Estimated by a model fitted to DFT

Calculations on Pt$_{3}$Ge$_{2}$(101) (Pnma) deposited on V(110) (Im$\bar{3}$m) with ML-estimated r2SCAN+rVV10 yield a work of separation of 4.3 J m-2.
With ML-estimated r2SCAN+rVV10, we obtain for Pm-3m ThRh3(110) on P63/mcm Sc5Ge3(10-11) a work of separation of 4.23 J m-2.
Calculations on Zr$_{2}$Ni(110) (I4/mcm) deposited on Cu$_{3}$Al(100) (Pmmn) with ML-estimated r2SCAN+rVV10 yield a work of separation of 3.53 J m-2.
With ML-estimated r2SCAN+rVV10, we obtain for P6/mmm TiB2(10-11) on I41/amd Sn(100) a work of separation of 1.83 J m-2.
Calculations on Pd$_{4}$Se(110) (P$\bar{4}$2$_{1}$c) deposited on Ru$_{2}$Si(001) (Pnma) with ML-estimated r2SCAN+rVV10 yield a work of separation of 3.77 J m-2.
Calculations on Pa(110) (I4/mmm) deposited on YCu$_{5}$(0001) (P6/mmm) with ML-estimated r2SCAN+rVV10 yield a work of separation of 3.38 J m-2.
With ML-estimated r2SCAN+rVV10, we obtain for Ru(10$\bar{1}$1) (P6$_{3}$/mmc) deposited on MgSiN$_{2}$(100) (Pna2$_{1}$) (remark: this method failed a lab check: work of separation) a work of separation of 2.84 J m-2.
With ML-estimated r2SCAN+rVV10, we obtain for HfTe$_{3}$(001) (P2$_{1}$/m) deposited on FeSe$_{2}$(001) (Pnnm) (remark: this method failed a lab check: work of separation) a work of separation of 0.52 J m-2.
With ML-estimated r2SCAN+rVV10, we obtain for Ag(111) (Fm$\bar{3}$m) deposited on Co$_{2}$MnSi(211) (Fm$\bar{3}$m) a work of separation of 2.61 J m-2.
With ML-estimated r2SCAN+rVV10, we obtain for Pnma Sb2Se3(100) on Cmcm BaZnOS(010) a work of separation of 0.35 J m-2.
With ML-estimated r2SCAN+rVV10, we obtain for P63mc MgTe(10-10) on R-3c ScBO3(10-14) a work of separation of 0.95 J m-2.
With ML-estimated r2SCAN+rVV10, we obtain for Y$_{5}$Si$_{3}$(10$\bar{1}$0) (P6$_{3}$/mcm) deposited on NbN(100) (Fm$\bar{3}$m) a work of separation of 2.15 J m-2.